Rough figures, taken from calculations and perturbed at random

* monoclinic HfO2, complex of S substituting for O and a F_i interstitial: approximate HSE06 (remark: S_O–F_i can rearrange into a lower defect) +1/-1 thermodynamic level (from VBM) 2.36 eV